Surrogate-model predictions for real and hypothetical materials (not first-principles results).

ML-r²SCAN+rVV10 with HSE06 band edges run on film of cubic calcium oxide (100) on monoclinic Gd3BiO3(100) (remark: 4f levels left out) finished: VBO (film − the substrate) = -4.2 eV
ML-HSE06 with spin–orbit coupling run on gallium arsenide/InGaP (56.25% In), pseudomorphic on GaAs(110) (remark: this method failed a lab check) finished: CBO (second layer − the first layer) = 0.1 eV
ML-r²SCAN+rVV10 with HSE06 band edges run on film of orthorhombic ScAlN2(110) [wurtzite (10-10)] on cubic indium oxide (110) finished: VBO (film − the substrate) = 1.6 eV
ML-HSE run on Y2Ba2O5 (#12), La_{Ba} (remark: further charges may be stable) finished: transition level ε(+1/0) measured from the VBM = 4.4 eV
ML-r²SCAN run on RbIO2F2 (#29) finished: mh = 5 m_e
ML-r²SCAN run on Al4MoC3 (#164) finished: bulk modulus B0 = 168 GPa
ML-r²SCAN run on a-HfSiO4 with an iridium overlayer (remark: a learned potential made the glass; this method failed a lab check) finished: WF_eff = 5.1 eV
ML-r²SCAN run on Gd3Li3NaTe6S2 (#139) finished: modulus of rigidity = 23 GPa
ML-r²SCAN run on CrSe (P63/mmc), (10-10) surface finished: work function = 4.7 eV
ML-r²SCAN+rVV10 with HSE06 band edges run on film of MoSi2-type OsAl2(001) on orthorhombic Bi2TeO5(100) finished: VBO (film − the substrate) = 1.9 eV
ML-r²SCAN+rVV10 run on Te-In glass (5 at.% In, balance Te) (remark: a learned potential made the glass) finished: energy of formation ΔEf = 0.1 eV per atom
ML-r²SCAN+rVV10 with HSE06 band edges run on film of rhombohedral Bi2Te2Se(0001) on orthorhombic CsS(101) finished: VBO (film − the substrate) = -0.5 eV
ML-r²SCAN+rVV10 run on Ru3In (P4/mmm), (110) surface finished: work function = 4.6 eV
ML-r²SCAN run on silicon germanium aluminum oxide glass (Ge/(Si+Ge+Al) = 0.35, Al/(Si+Ge+Al) = 0.23) (remark: a learned potential made the glass) finished: εs = 5.1
ML-r²SCAN run on H in Mo at 750 K finished: grain boundary segregation free energy = -0.8 eV
ML-r²SCAN+U run on PdLi8O6 (#148) finished: estimated band gap = 2.3 eV